These calculated values have been blurred a little, so none is exact

Q: What does approximate HSE06 give for Si substituting for As in the first coordination shell of the B vacancy in cubic BAs (F-43m) (remark: at or just beyond a band edge in HSE06)?
A: The ε(+1/0) above the valence band maximum is 0.34 eV.

Task: estimate the approximate HSE06 result for a complex of an interstitial F atom and one F atom in an interstitial position at nearest-neighbour separation in 4H-SiC.
Answer: ε(0/-2) − E_V 1.96 eV

Q: What does approximate HSE06 give for the Mn_Ga-S_N complex in wurtzite GaN?
A: The transition level for +1/0 relative to the VBM is 0.87 eV.

Task: estimate the approximate HSE06 result for a nearest-neighbor pair of Si replacing a Ga atom and Be on the Ga site in β-Ga2O3 (C2/m).
Answer: thermodynamic charge transition level (+1/0) from the valence band 1.02 eV

Q: What does approximate HSE06 give for calcium replacing an aluminum atom paired with germanium on the aluminum site in wurtzite AlN?
A: The energy of the 0/-2 transition above the valence band top is 4.89 eV.

Q: What does approximate HSE06 give for C on O's site next to Cl on O's site in alpha-Al2O3 (remark: C_O–Cl_O(+4) may not be converged; the host may rearrange around C_O–Cl_O(+3); the host may rearrange around C_O–Cl_O(+4))?
A: The location of ε(+4/+3) above the valence band edge is 1.91 eV.

Task: estimate the approximate HSE06 result for a complex of C at a Si site and a Sn atom occupying a Si site in alpha-quartz SiO2 (P3221) (remark: the host may rearrange around C_Si–Sn_Si(-1); the host may rearrange around C_Si–Sn_Si(-2)).
Answer: energy of the -1/-2 transition above the valence band top 5.75 eV

Q: What does approximate HSE06 give for the O monovacancy with substitutional F on the O site as its nearest neighbour in ZrSiO4 (I41/amd)?
A: The +3/+1 level, VBM-referenced is 3.46 eV.

Q: What does approximate HSE06 give for the nearest-neighbour configuration of the Sn_Zn substitutional defect and Ag on the Zn sublattice in wurtzite ZnO?
A: The location of ε(+2/+1) above the valence band edge is 0.08 eV.

Task: estimate the approximate HSE06 result for C on O's site next to F on O's site in baddeleyite-type HfO2 (remark: at or just beyond a band edge in HSE06).
Answer: energy of the -1/-2 transition above the valence band top 5.53 eV

Q: What does approximate HSE06 give for substitutional Al on the Y site with the Hf_Y substitutional defect as its nearest neighbour in bixbyite Y2O3?
A: The 0/-1 level, VBM-referenced is 4.9 eV.

Q: What does approximate HSE06 give for a nearest-neighbor pair of a missing oxygen atom and nitrogen at an oxygen site in InGaZnO4 (P2/m) (an ordered alloy)?
A: The +1/-1 level relative to the VBM is 2.84 eV.

Q: What does approximate HSE06 give for a single Sr atom replacing Zr and a single Mg atom replacing Zr side by side in monoclinic ZrO2 (P21/c) (remark: the host may rearrange around Mg_Zr–Sr_Zr(-2))?
A: The -2/-4 level relative to the VBM is 2.12 eV.

Q: What does approximate HSE06 give for a complex of the H interstitial and Al at a site normally held by Mg at nearest-neighbour separation in rock-salt MgO?
A: The +2/0 ionization level above the VBM is 4.58 eV.

Q: What does approximate HSE06 give for a titanium atom occupying a molybdenum site beside phosphorus replacing a sulfur atom in 2H-MoS2 (P63/mmc) (remark: at or just beyond a band edge in HSE06)?
A: The transition level for 0/-1 relative to the VBM is 0.14 eV.

Q: What does approximate HSE06 give for the 1NN complex of interstitial F with Bi occupying one Si site in silicon?
A: The +2/0 level relative to the VBM is -0.05 eV.

Q: What does approximate HSE06 give for a complex of cadmium replacing an indium atom and substitutional cadmium on the indium sublattice in zinc-blende InP?
A: The transition level above valence band (-1/-2) is 0.65 eV.

Task: estimate the approximate HSE06 result for a vacancy of Ge next to interstitial Li in diamond-cubic Ge (Fd-3m) (remark: the atom fills the vacancy).
Answer: 0/-1 thermodynamic level (from VBM) 0.06 eV

Task: estimate the approximate HSE06 result for Ti on the Hf site beside Ga replacing a Hf atom in Hf0.5Zr0.5O2 in hafnia's polar orthorhombic form, with Hf and Zr in alternate (001) planes.
Answer: ε(-1/-2) − E_V 3.6 eV

Q: What does approximate HSE06 give for a N_O substitution beside Al replacing a Si atom in hafnon, HfSiO4 (remark: the host may rearrange around Al_Si–N_O(+2))?
A: The position of the +3/+2 level above the VBM is 1.4 eV.

Task: estimate the approximate HSE06 result for a vacancy on the In sublattice paired with the Te-on-As substitution at nearest-neighbour distance in In0.5Ga0.5As, with In and Ga in alternate (001) planes (the real alloy is mostly random).
Answer: 0/-1 thermodynamic level (from VBM) 0.66 eV

Task: estimate the approximate HSE06 result for Ge at a site normally held by La directly beside Al on the La sublattice in hexagonal La2O3.
Answer: position of the -1/-3 level above the VBM 4.31 eV

Task: estimate the approximate HSE06 result for Al on C's site next to B on C's site in C (Fd-3m).
Answer: position of the 0/-1 level above the VBM 2.45 eV

Q: What does approximate HSE06 give for a nearest-neighbor pair of silicon substituting for scandium and nitrogen replacing an oxygen atom in cubic Sc2O3 (Ia-3)?
A: The thermodynamic +5/+4 level above the valence band is 0.59 eV.

Task: estimate the approximate HSE06 result for the Zn_Ga-Zn_Ga complex in zinc-blende GaP.
Answer: transition level for 0/-1 relative to the VBM 0.56 eV

Task: estimate the approximate HSE06 result for N on O's site next to a vacancy of O in cuprite Cu2O.
Answer: 0/-1 thermodynamic level (from VBM) 0.6 eV

Q: What does approximate HSE06 give for Si substituting for Ge beside P in place of one Ge atom in alpha-quartz GeO2 (P3121) (remark: P_Ge–Si_Ge(-1) has rearranged away from the named sites; the host may rearrange around P_Ge–Si_Ge(-1))?
A: The +1/-1 ionization level above the VBM is 5.34 eV.

Q: What does approximate HSE06 give for Sr at a La site next to a vacancy on the La site in rhombohedral perovskite LaAlO3 (remark: Sr_La–v_La(0) has rearranged away from the named sites; the host may rearrange around Sr_La–v_La(0); Sr_La–v_La(-2) has rearranged away from the named sites; the host may rearrange around Sr_La–v_La(-2))?
A: The transition level above valence band (0/-2) is 0.73 eV.